# A fitted model's guesses for real and hypothetical materials (not simulated directly)

| crystal | space group | system | method | remark | result |
|---|---|---|---|---|---|
| amorphous Ta64La14Si13Hf9 oxide | - | - | ML-r²SCAN+rVV10 | a learned potential made the glass | energy of formation ΔE$_f$ -3.19 eV per atom |
| As1 Ga4 Sb3 | I$\bar{4}$2m, tetragonal | Cu$_{i}$ center | an ML model of the study of a defect (r²SCAN+rVV10, against HSE06's band edges) | further charges may be stable | ΔH$_f$ of the defect at E$_F$ = E$_{VBM}$ + E$_g$/2 in its most favorable growth limit 1.45 eV |
| N1 Sn2 Ta3 | P4$_1$32, cubic | - | ML-DFT (r2SCAN) | - | formation energy from the elements -0.26 eV per atom |
| β-Ga$_2$O$_3$–β-(Al$_{0.75}$In$_{0.25}$)$_2$O$_3$ heterointerface, strained to β-Al$_{0.5}$In$_{0.5}$GaO$_3$ (010) | - | - | an ML model of a dielectric-dependent hybrid + SOC | this method failed a lab check | ΔE$_v$ (β-Ga$_2$O$_3$ relative to β-Al$_{1.5}$In$_{0.5}$O$_3$) 0.28 eV |
| Na1 P2 Pa1 | R$\bar{3}$m, rhombohedral | - | ML-r²SCAN+rVV10 | - | average electron effective mass 4.6 mₑ |
| ScMoTaO6 | Pc | - | ML-r²SCAN+rVV10 | - | formation energy from the elements -3.03 eV per atom |
| TiZr/Al$_2$O$_3$, interfacial oxygen 2 nm⁻² | - | - | ML-DFT (r2SCAN) | a learned potential made the glass | work of separation W$_{sep}$ without relaxation 3.51 J/m^2 |
| Li3 N1 Ta6 | R3, rhombohedral | V$_{Ta}^{0}$ center, tantalum chemical potential at its upper limit | ML-DFT (r2SCAN) | - | energy of formation 2.57 eV |
| Y$_2$Si$_2$O$_7$(111) with a Co(0001) overlayer | - | - | ML-r²SCAN+rVV10 with HSE06 band edges | - | n-type Schottky barrier height 2.46 eV |
| LaPO$_4$(010) with an Os(0001) overlayer | - | - | ML-r²SCAN+rVV10 | this method failed a lab check | work of separation 0.77 J/m^2 |
| MgSi11SnC12 | P1 | (101) surface | ML-DFT (r2SCAN) | - | VBM depth below vacuum 4.78 eV |
| Hg0.4375Cd0.5625S/In0.25Al0.75As0.5Sb0.5 on InP(001) | - | - | ML-HSE06 + SOC | this method failed a lab check | ΔE$_v$ (Hg$_{0.4375}$Cd$_{0.5625}$S relative to In$_{0.25}$Al$_{0.75}$As$_{0.5}$Sb$_{0.5}$) -1.17 eV |